ML-r2SCAN with HSE06 band edges gives I incorporated on the Se sublattice in TiMgSe3 (space group P4mm) (remark: further charges may be stable) a (+1/0) CTL above the VBM of 0.6 eV.

ML-r2SCAN+U and HSE06 predicts that Rh2Bi4Fe3O12 (space group I41/amd) has an electronic part of the relative permittivity (ε_el) of 6.6.

ML-r2SCAN+rVV10 predicts that Al2Te2S (130) (space group Imm2) (from the bulk band edges) has an ionisation energy of 6.6 eV.

ML-r2SCAN+rVV10 gives Ca5Sb2As (space group Pnma) (remark: without LO-TO splitting) an ω_max(Γ) of 246 cm-1.

ML-r2SCAN+U predicts that Sn2FeBa3O9 (space group P-3m1) has a plasma energy of 1.3 eV.

ML-r2SCAN+rVV10 predicts that Ti(0001) bonded to Mo2C(110) (remark: this method failed a lab check) has a separation work of 5.2 J/m².

ML-r2SCAN+rVV10 gives the 1L-HfSe2/Au(111) interface a work of adhesion W_adh for rigid separation of 0.6 J/m².

ML-r2SCAN meta-GGA predicts that Y5Ge3 deposited on diamond(111) has an energy per unit interface area of 3.0 J/m².

ML-r2SCAN+rVV10 gives an orthorhombic PdGe(011)/cubic KMnF3(100) stack (remark: this method failed a lab check) an ideal work of separation (W_sep) of 0.6 J/m².

ML-HSE06 hybrid DFT predicts that Ga2IrO3 (space group Cmc21) has an estimated band gap of 0.0 eV.

ML-HSE06 + spin-orbit coupling predicts that InAs0.125P0.875/InAs on InP(001) (remark: this method failed a lab check) has a VBM of InAs0.125P0.875 relative to InAs of -0.5 eV.

ML-HSE06 hybrid DFT gives the (001) surface of BaBi2S4 (space group C2/c) (from the bulk band edges) an ionisation energy of 5.6 eV.